Rh2Ni3 [I4/mmm] by ML-r²SCAN, quasi-harmonic to first order → r2SCAN-calculated average linear thermal expansivity at T = 300 K 10.9 ppm/K
Tl2Ga2Al2P4O16(OH)2 [P1] by ML-r2SCAN meta-GGA → shear modulus G 31.0 GPa
MgF2 (magnesium difluoride) [#60], (011) face, from the bulk band edges by ML-r2SCAN meta-GGA → VBM depth below vacuum 9.74 eV
1L-α-In2Se3 (octahedral In down) on a Pd(100) electrode by ML-r²SCAN+rVV10 with HSE06 band edges (remark: this method failed a lab check) → ΦBn -0.15 eV
Zn0.63Zr0.37O1.37 glass by ML-r²SCAN+rVV10 (remark: a learned potential made the glass) → volumetric mass density 5.53 g/cm3
LaGa0.75Lu0.25O3/K0.5Ag0.5TaO3 on LaScO3(001) by an ML model of a dielectric-dependent hybrid+SOC (remark: this method failed a lab check) → conduction-band offset (second layer minus the first layer) -2.34 eV
AlSb/In0.75Al0.125Ga0.125As on In0.9375Ga0.0625As(110) by ML-HSE06+SOC (remark: this method failed a lab check) → conduction-band offset (second layer minus the first layer) -1.15 eV
KHgSbW4SeS9 [P1] by ML-HSE06+SOC → electron effective mass m* 1.04 m_e
a-HfO2 with an AlSr overlayer by ML-r2SCAN meta-GGA (remark: a learned potential made the glass) → ideal work of separation with unrelaxed surfaces 2.21 J m-2
Ga2GdAs3O12 [#176] by ML-r²SCANh → enthalpy of formation -1.96 eV atom⁻¹
Nb4FeGe3 [#140] by ML-r2SCAN meta-GGA → intraband plasma frequency 2.24 eV
Ba3In2P4 [#58], H interstitial, under the most favorable growth conditions for the defect by ML-r²SCAN+rVV10 with HSE06 band edges (remark: further charges may be stable) → formation energy for EF in the middle of the band gap 0.76 eV